Estimates, from a fitted model

Columns: ML-estimated dielectric constant; ML-estimated Debye temperature θ_D [K]
Ba1.92Nd0.04Ce0.0396La0.0004MgGe2O7, 8.8 370
LiSmP2O7, 9.0 450
DyTiNbO6, 27.0 480
Rb4CaP6O18, 5.9 360
TaCd2BiO6, 57 340
Ga0.77In0.23N, 10.5 550
Hf0.18Ti1.82O4, 52 660
Ca2Ge2NiSe7, 13.1 220
ZnCr1.3Fe0.7O4, 13.0 560
Mg3V2S8, 9.6 340
GeO, 14.2 380
La2Zr2GeO9, 20.7 450
Eu6Ga3P7, 16.3 280
CaPdO3 (#12), 14.1 480
CsGd(WO4)2, 12.8 280
Ca2H3NO6 (#189), 8.1 410